Estimated by a model fitted to DFT

m-hafnium(IV) oxide, pair made of a carbon dopant on a hafnium site and a phosphorus dopant on an oxygen site (C$_{\mathrm{Hf}}$–P$_{\mathrm{O}}$) by ML-predicted HSE06 => binding energy of the complex for Fermi level in the middle of the gap (energy cost of separating the pair) 2.68 eV